Rough figures, taken from calculations and perturbed at random.

For 1L WSSe (S side down) supported on Ru(0001) (remark: this method failed a lab check: a barrier's change between two contacts, against spectra), approximate r2SCAN+rVV10 with HSE06 band edges gives the electron barrier as 0.99 eV.
Going by approximate r2SCAN with HSE06 band edges, the electron barrier for Hf3Si2 on Si(111), with segregated S (remark: this method failed its lab check) should be 0.16 eV.
The approximate r2SCAN+rVV10 with HSE06 band edges number for the electron barrier of PrPt₂(110) [Fd3̄m] on a LaAsTe(001) [Pnma] substrate (remark: this method failed a lab check: a barrier's change between two metals on one substrate; 4f levels left out) is about -0.07 eV.
Based on approximate r2SCAN with HSE06 band edges, the electron barrier for YTe on 4H-SiC(000-1) (remark: this method failed its lab check) is estimated at 2.56 eV.
Density functional theory with approximate r2SCAN with HSE06 band edges puts the electron barrier for NbGe2 on AlN(0001) (remark: this method failed its lab check) at about 2.12 eV.
What does approximate r2SCAN with HSE06 band edges give for the electron barrier of YIr₂/Ge(100) (remark: this method failed its lab check)? 0.16 eV.
The approximate r2SCAN+rVV10 with HSE06 band edges value of the electron barrier for Zn(0001) on HfO2(001) (tetragonal zirconia structure) is about 1.45 eV.
The electron barrier that approximate r2SCAN with HSE06 band edges assigns to Ti₄P₃/Si(100) (remark: this method failed its lab check) is about 0.77 eV.
In approximate r2SCAN+rVV10 with HSE06 band edges, the electron barrier associated with Pnma PtGe(001) on P213 ZrOS(100) (remark: this method failed a lab check: a barrier's change between two metals on one substrate) is about 0.95 eV.
The electron barrier for Co(0001) [P6₃/mmc] on a ZnO(0001)A [P6₃mc] substrate (remark: this method failed a lab check: a barrier's change between two metals on one substrate), according to approximate r2SCAN+rVV10 with HSE06 band edges, is 0.1 eV.
In the case of V₃Si/GaSb(100) (remark: this method failed a lab check: a barrier's change between two contacts on one III–V crystal; this method failed a lab check: a barrier's change between two nitrides or other such compounds on Si or Ge), the electron barrier from approximate r2SCAN with HSE06 band edges is about 0.9 eV.
For the electron barrier for LaRh₃/Si(100) (remark: this method failed its lab check), the approximate r2SCAN with HSE06 band edges value is about 0.46 eV.
Property: electron barrier; system: Ti₂O(011̄1) [P3̄m1] on a Cu₂ZnGeSe₄(001) [I4̄2m] substrate (remark: this method failed a lab check: a barrier's change between two metals on one substrate); approximate r2SCAN+rVV10 with HSE06 band edges value: about 0.20 eV.
In the case of the a-Ta₂Zr₂O₉/4H-SiC interface (remark: a learned potential made the glass; this method failed a lab check: barrier for electrons), the electron barrier from approximate r2SCAN with hybrid band edges is 0.45 eV.
